Surrogate-model predictions for materials that may not exist (not first-principles results).

When the Ni3Ag/a-SiO2 interface is calculated with ML-r²SCAN (remark: a learned potential made the glass; this method failed a lab check), the effective work function (EWF) is 4.1 eV. We ran ML-r²SCAN on the interchange of one Ti atom and one N atom in Ti6Ga4N [No. 20] (charge: 0) and found that its energy required to interchange two atoms on nearby lattice sites is 5.3 eV.